Machine-learning estimates for known or invented materials (not simulated directly):

ML-HSE06+SOC gives the CdS/InAlAs (In content 43.75%) heterojunction (substrate: AlP0.25Sb0.75(001)) (remark: this method failed a lab check) a conduction band offset of In0.4375Al0.5625As with respect to CdS of 0.51 eV.

ML-HSE06+SOC gives the Mg0.1875Cd0.125Zn0.6875O/CdZnO (Cd content 18.75%) heterojunction (substrate: GaN(0001)) (remark: this method failed a lab check) a conduction band offset of Cd0.1875Zn0.8125O with respect to Mg0.1875Cd0.125Zn0.6875O of -0.38 eV.

ML-HSE06+SOC gives the SiGe (Ge content 18.75%)/SiGe (Ge content 53.125%) heterojunction (substrate: Si0.5Ge0.5(001)) (remark: this method failed a lab check) a conduction band offset of Si0.46875Ge0.53125 with respect to Si0.8125Ge0.1875 of 0.32 eV.

ML-HSE06+SOC gives the Zn0.5625Cd0.4375S0.4375Se0.5625/HgMgTe (Hg content 12.5%) heterojunction (substrate: MgS0.1875Te0.8125(001)) (remark: this method failed a lab check) a conduction band offset of Hg0.125Mg0.875Te with respect to Zn0.5625Cd0.4375S0.4375Se0.5625 of 1.17 eV.